Machine-learning estimates for real and hypothetical materials (not simulated directly).

At the ML-DFT-r2SCAN level, amorphous Te53Al47 oxynitride with 9% N (remark: a learned potential made the glass) shows an estimated E_gap (incl. tail states) of 2.47 eV.
At the ML-DFT-r2SCAN level, amorphous Y55Si23Ti22 oxide (remark: a learned potential made the glass) shows an estimated E_gap (incl. tail states) of 3.52 eV.
According to ML-DFT-r2SCAN, amorphous Sr50Al28As22 oxide (remark: a learned potential made the glass) has an estimated E_gap (incl. tail states) of 3.68 eV.
At the ML-r2SCAN+D3 level, amorphous Ga52Te29Se19 (remark: a learned potential made the glass) shows an estimated Eg excluding tail states of 1.63 eV.
According to ML-DFT-r2SCAN, amorphous Sb91Al5Ti4 oxynitride with 14% N (remark: a learned potential made the glass) has an estimated E_gap (incl. tail states) of 2.26 eV.
At the ML-DFT-HSE06 level, amorphous Ga24.4Sr13.8Ti6.2O41.1N14.5 (remark: a learned potential made the glass) shows an estimated E_gap (incl. tail states) of 3.50 eV.
At the ML-DFT-HSE06 level, amorphous Si34.3Y3.4O39.2N23 (remark: a learned potential made the glass) shows an estimated E_gap (incl. tail states) of 4.50 eV.
At the ML-DFT-HSE06 level, amorphous Se-As-S-Sb (41 at.% As, 8 at.% S and 7 at.% Sb, balance Se) (remark: a learned potential made the glass) shows an estimated Eg excluding tail states of 2.10 eV.
According to ML-DFT-HSE06, amorphous Ga97Al3 oxide (remark: a learned potential made the glass) has an estimated E_gap (incl. tail states) of 4.08 eV.
At the ML-DFT-r2SCAN level, amorphous aluminum silicon magnesium oxide (Al0.49Si0.29Mg0.22O1.535) (remark: a learned potential made the glass) shows an estimated E_gap (incl. tail states) of 4.17 eV.
According to ML-r2SCAN+D3, amorphous As25Si13S62 (remark: a learned potential made the glass) has an estimated Eg excluding tail states of 2.41 eV.
At the ML-DFT-HSE06 level, amorphous Al39.4Sr4.9O39N16.7 (remark: a learned potential made the glass) shows an estimated E_gap (incl. tail states) of 3.83 eV.